Estimates, from a fitted model

Columns: ML-estimated band gap [electron volts]; ML-estimated atomic volume [Å³]; ML-estimated Debye temperature Θ_D [K]; ML-estimated melting temperature T_m [K]; ML-estimated formation energy [eV/atom]
Ru3ZnO8 (ruthenium zinc oxide): 0.27 10.62 509 1500 -1.2
Cr0.2CuGa0.8O2 (chromium copper gallium oxide): 2.72 11.28 446 1700 -1.6
Tm2Tl2GeS6: 2.33 24.7 204 1300 -1.3
Tl0.75K0.25InS2 (thallium potassium indium sulfide): 2.21 25.8 181 1000 -0.74
CdAgNbS4 (cadmium silver niobium sulfide): 1.62 21.7 216 1200 -0.75
Tm9Tl9O16 (thulium thallium oxide): 2.45 16.87 228 1700 -2.6
ZnSrSiO4: 5.81 13.59 443 1800 -3.0
CdSi0.3Sn0.7As2 [I-42d]: 0.52 26.3 233 990 -0.16
AgSn2BiSe6 (silver tin bismuth selenide): 0.90 26.6 170 920 -0.36
HoBiW2O9 (holmium bismuth tungsten oxide): 3.27 13.74 321 1500 -2.4
CaMg0.3Zn1.7N2 (calcium magnesium zinc nitride): 2.07 12.64 519 1600 -0.66
La2V2Ag0.4Na0.6O9: 2.58 14.17 380 1600 -2.9
Mg3Sb0.99Bi1.01: 0.16 26.7 201 1100 -0.42
Ga2SnTe3 (gallium tin telluride): 0.68 30.4 188 920 -0.43
K4Ag9(BiO3)4: 2.24 18.04 186 940 -0.9
Ba3Sn0.48Bi2.52Se8 (barium tin bismuth selenide): 0.77 30.7 182 1300 -1.2